Machine-learning estimates for possibly hypothetical materials (not first-principles results):

According to ML-r²SCAN, a single C ↔ Ir site swap in Ir2C in Pnma, #62 (charge: 0) has an energy to exchange two nearby atoms of 6.02 eV.

At the ML-r²SCAN level, a single N ↔ O site swap in Sb8ON2 in C2/m, #12 (charge: 0) shows an energy to exchange two nearby atoms of 0.71 eV.

According to ML-r²SCAN, a single P ↔ Co site swap in Y3Co4B2P2 in C2/m, #12 (charge: 0) has an energy to exchange two nearby atoms of 2.65 eV.

At the ML-r²SCAN level, a single Ag ↔ Sn site swap in Ca3AgSn2 in Pnma, #62 (charge: 0) shows an energy to exchange two nearby atoms of 0.52 eV.

At the ML-r²SCAN+rVV10 level, a single Sb ↔ Si site swap in SrSi3Sb4 in Pnma, #62 (charge: 0) shows an energy to exchange two nearby atoms of 0.67 eV.

At the ML-r²SCAN level, a single Zn ↔ Cu site swap in V3ZnCu2Ru2 in P4/nmm, #129 (charge: 0) shows an energy to exchange two nearby atoms of -0.04 eV.

At the ML-r²SCAN level, a single B ↔ Ca site swap in okayamalite (Ca2SiB2O7) (charge: 0) shows an energy to exchange two nearby atoms of 5.93 eV.

According to ML-r²SCAN+U, a single Cu ↔ Cr site swap in CuCrO4 (copper(II) chromate) in Cmcm, #63 (charge: 0) has an energy to exchange two nearby atoms of 3.25 eV.

According to ML-r²SCAN+rVV10, a single Sb ↔ Nb site swap in SrNb3Sb4 in Pnma, #62 (charge: 0) has an energy to exchange two nearby atoms of 3.53 eV.

According to ML-r²SCAN+U, Ir and Ni on each other's sites in Ni3IrO6 in Imma (charge: 0) has an energy to exchange two nearby atoms of 0.68 eV.

According to ML-r²SCAN, a single Co ↔ Ni site swap in Co3Ni in Pm-3m, #221 (charge: 0) has an energy to exchange two nearby atoms of 0.11 eV.

At the ML-r²SCAN level, a single Si ↔ Mg site swap in MgSi3 in Pm-3m, #221 (charge: 0) shows an energy to exchange two nearby atoms of 0.82 eV.